Surrogate-model predictions

[estimated r2SCAN] monoclinic hafnia, interstitial Ag diffusion, q = 0: migration barrier = 2.08 eV
[ML-r2SCAN] SiC (P63mc), Ba migration by the interstitial mechanism, 4H, charge +2: migration barrier = 2.28 eV
[estimated r2SCAN] ZrSiO4 (I41/amd), Ga migration by the interstitial mechanism, zircon-type, charge +1: migration barrier = 0.23 eV
[ML-predicted r2SCAN] Ga2O3 (C2/m), He migration by the interstitial mechanism, β-phase, charge 0: migration barrier = 0.56 eV